Neural-network predictions for known or invented materials (not first-principles results).

At the ML-r²SCAN+U level, SrSbMnFeO6 (R3) shows a ΘD of 529 K.

According to ML-DFT-r2SCAN, Mg2ZnTeO6 (P-1) has a ΘD of 508 K.

According to ML-DFT-r2SCAN, Nb3In8Ir (P3m1) has a ΘD of 250 K.

According to ML-DFT-r2SCAN, Y2Ru2Ga (Immm) has a ΘD of 267 K.